Machine-learning estimates, not calculations

| Compound | Space group | Case | Functional | Remark | Result |
|---|---|---|---|---|---|
| beta-gallium sesquioxide | No. 12 | Cr<sub>i</sub>-H<sub>i</sub> pair | ML-HSE06 | - | binding energy (positive if bound) for Cr<sub>i</sub><sup>3+</sup> + H<sub>i</sub><sup>1+</sup> -> (Cr<sub>i</sub>–H<sub>i</sub>)<sup>4+</sup> -0.9 eV |
| m-hafnium(IV) oxide | - | Be<sub>Hf</sub>-Be<sub>i</sub> pair | ML-estimated HSE06 | shallow levels aren't counted | transition level (2+/0) above E<sub>v</sub> 0.78 eV |
| theta-aluminum(III) oxide | - | Hf<sub>Al</sub>-Cl<sub>i</sub> pair | surrogate HSE06 | shallow levels aren't counted | double donor level (2+/1+) above E<sub>v</sub> 1.65 eV |
| alpha-quartz SiO2 | P3221 | Zn on Si's site next to interstitial O | ML-predicted HSE06 | - | binding energy (positive if bound) for Zn<sub>Si</sub><sup>0</sup> + O<sub>i</sub><sup>1+</sup> -> (Zn<sub>Si</sub>–O<sub>i</sub>)<sup>1+</sup> 2.3 eV |
| wurtzite aluminium nitride | - | Fe<sub>Al</sub>-Mg<sub>Al</sub> pair | ML-HSE06 | - | binding energy (positive if bound) for E<sub>F</sub> at the CBM -0.5 eV |
| ZrSiO<sub>4</sub> (zirconium(IV) silicate) | No. 141 | Ga<sub>Si</sub>-Ta<sub>Zr</sub> pair | estimated HSE06 | - | binding energy (positive if bound) for Ga<sub>Si</sub><sup>0</sup> + Ta<sub>Zr</sub><sup>1+</sup> -> (Ga<sub>Si</sub>–Ta<sub>Zr</sub>)<sup>1+</sup> 0.2 eV |
| 2H-tungsten(IV) selenide | - | Zr<sub>W</sub>-V<sub>Se</sub> pair | ML-HSE06 | - | binding energy (positive if bound) for E<sub>F</sub> at midgap 0.33 eV |
| SiC (carborundum) | No. 216 | vacancy-mediated molybdenum diffusion on the carbon sublattice, 3C, q=+1 | ML-r²SCAN | - | migration barrier 5.83 eV |
| cubic boron nitride | - | Si<sub>B</sub>-Ni<sub>i</sub> pair | ML-HSE06 | - | binding energy (positive if bound) for E<sub>F</sub> at the VBM -1.7 eV |
| rhombohedral lanthanum aluminium oxide | No. 167 | Ni<sub>Al</sub>-Sc<sub>La</sub> pair | ML-estimated HSE06 | - | binding energy (positive if bound) for Ni<sub>Al</sub><sup>0</sup> + Sc<sub>La</sub><sup>0</sup> -> (Ni<sub>Al</sub>–Sc<sub>La</sub>)<sup>0</sup> 0.17 eV |
| hexagonal lanthanum sesquioxide | - | boron at the lanthanum position paired with a vanadium interstitial defect | ML-HSE06 | shallow levels aren't counted | triple acceptor level (2−/3−) above E<sub>v</sub> 4.82 eV |
| baddeleyite (zirconium(IV) oxide) | - | Ti<sub>Zr</sub>-Ti<sub>Zr</sub> pair | ML-predicted HSE06 | - | binding energy (positive if bound) for neutral pair from neutral constituents 0.11 eV |
| SrTiO<sub>3</sub> (strontium titanium trioxide) | No. 140 | migration of the arsenic interstitial, tetragonal, q=+5 | estimated r²SCAN | - | migration barrier 1.73 eV |
| wurtzite GaN | P63mc | Re on Ga's site next to interstitial H | estimated HSE06 | shallow levels aren't counted | donor ionization energy (1+/0) 0.85 eV |
| HfZrO<sub>4</sub> (hafnium zirconate) | No. 7 | C<sub>O</sub>-Zn<sub>Hf</sub> pair, an ordered alloy | estimated HSE06 | - | binding energy (positive if bound) for C<sub>O</sub><sup>2+</sup> + Zn<sub>Hf</sub><sup>2-</sup> -> (C<sub>O</sub>–Zn<sub>Hf</sub>)<sup>0</sup> 2.3 eV |
| wurtzite zinc monoxide | No. 186 | C<sub>O</sub>-C<sub>i</sub> pair | surrogate HSE06 | shallow levels aren't counted | triple donor level (3+/2+) above E<sub>v</sub> 0.1 eV |